| Compound | Space group | Case | Method | Remark | Result |
|---|---|---|---|---|---|
| rhombohedral LiMoAsS | R3m | - | ML-r²SCAN+rVV10 | - | mean lattice thermal conductivity with one isotope of each element at 300 K by the Boltzmann equation in r2SCAN 15.7 W/(m K) |
| monoclinic Ba9Sr6Sn13Au6 | C2/m | - | ML-DFT-r2SCAN | - | plasma frequency 1.74 eV |
| monoclinic La14VCr7Co7O44 | C2 | - | ML-r²SCAN+U | - | bulk modulus 183 GPa |
| interface of Al0.125Ga0.875As0.5625P0.4375 with AlGaAs (Al fraction 0.3125) on Al0.5Ga0.5P(110) | - | - | ML-HSE06+SOC | this method failed a lab check | electron barrier from the first layer into the second -0.13 eV |
| Si7O13 | P-1 | - | ML-DFT-r2SCAN | - | shear modulus 33.6 GPa |
| hexagonal Ba5Zr4O12 | P6/mmm | - | ML-DFT-r2SCAN | - | energy of formation -3.31 eV/atom |
| film of orthorhombic Ru4Si3 (001) on monoclinic Bi2Se3O10 (100) | - | - | ML-r²SCAN+rVV10 | this method failed a lab check | work of separation 1.53 J/m² |
| trigonal ScHf2PtN | P-3 | - | ML-r²SCAN, quasi-harmonic to first order | - | mean linear thermal expansion at 300 K by r2SCAN 7.6 10⁻⁶/K |
| hexagonal Zn7NiH8N8(10-10) | P6/m | from the bulk band edges | ML-DFT-r2SCAN | - | ionization energy 4.10 eV |
| Ccce AuSn4(001) on I-42m NiSi3P4(102) | - | - | ML-r²SCAN+rVV10 | this method failed a lab check | work of separation 1.11 J/m² |
| ScAl15Fe4Co6Ni2 | I4/mmm | - | ML-DFT-r2SCAN | - | bulk modulus 148 GPa |
| largely disordered NbPb on amorphous ZrO2 | - | - | ML-DFT-r2SCAN | a learned potential made the glass | unrelaxed work of separation 0.91 J/m² |
| tetragonal Ca3ZnO4 | P4/mmm | - | ML-DFT-r2SCAN | - | shear modulus 75 GPa |
| hexagonal PrCo3B2 | P6/mmm | - | ML-DFT-r2SCAN | - | bulk modulus 199 GPa |
| amorphous Ga7Ti8Sb85 | - | - | ML-r²SCAN+rVV10 | a learned potential made the glass | Young's modulus 36.5 GPa |
| amorphous SiO2/HfO2 with an oxide layer of W, at 3.6×10¹⁴ cations/cm² | - | - | ML-DFT-r2SCAN | a learned potential made the glass; this method failed a lab check; the HfO2 is largely crystalline | threshold shift -0.222 V |
| PdSb/ZnO (0001) contact | - | - | ML-DFT-r2SCAN | - | interface energy 1.18 J/m² |
| GaAs0.1875Sb0.8125/MgS0.625Te0.375 on InAs(001) | - | - | ML-HSE06+SOC | this method failed a lab check | hole barrier from the first layer into the second 1.61 eV |
| tetragonal CaWSeO7 | I4/m | - | ML-DFT-r2SCAN | - | hole mass 7.4 m_e |
| monoclinic Sc9Ti4AlTe10 | C2/m | - | ML-DFT-r2SCAN | - | plasma frequency 1.49 eV |
| interface of GaAs with Zn0.6875Cd0.3125Se0.5625Te0.4375 on GaAs(001) | - | - | ML-HSE06+SOC | this method failed a lab check | hole barrier from the first layer into the second 0.11 eV |
| TaIr3/GaSb (001) contact | - | - | ML-DFT-r2SCAN | - | interface energy 1.22 J/m² |
| YIZn3 | Cmcm | (101) surface | ML-DFT-r2SCAN | - | work function 3.78 eV |
| trigonal Ta6CN(0001) | P-31c | - | ML-DFT-r2SCAN | - | work function 4.77 eV |
| interface of KTaO3 with Y0.5Bi0.5ScO3 on CaTiO3(001) | - | - | an ML model of a dielectric-dependent hybrid+SOC | this method failed a lab check | electron barrier from the first layer into the second 1.60 eV |
| Al0.65Zn0.24Ga0.11O1.38 glass | - | - | ML-r²SCAN+rVV10 | a learned potential made the glass | density 3.83 g/cm³ |
| amorphous Si57Te43 oxide | - | - | ML-r²SCAN+rVV10 | a learned potential made the glass | density 3.85 g/cm³ |
| amorphous SiO2/HfO2 stack with an oxide layer whose cations are 50% tin and 50% tungsten at a combined areal density of 10.9×10¹⁴ cm⁻² | - | - | ML-DFT-r2SCAN | a learned potential made the glass; this method failed a lab check; the HfO2 is largely crystalline | threshold shift -0.218 V |
| tetragonal MgCo3Al2(001) | P4/mmm | - | an ML model of the study of adsorption in HSE06+D4 (starting from r²SCAN's structures) | - | adsorption energy of S by HSE06+D4 -3.02 eV |
| Nb | Pm-3n | dilute Sb solute | ML-DFT-r2SCAN | - | heat of solution from its element -1.31 eV |
| rhombohedral ordered Ba0.8Sr1.2AlRh3 | R3m | - | ML-DFT-r2SCAN | - | shear modulus 28.0 GPa |
| tetragonal Hf2SnO2 | I4/mmm | - | ML-DFT-r2SCAN | - | shear modulus 54 GPa |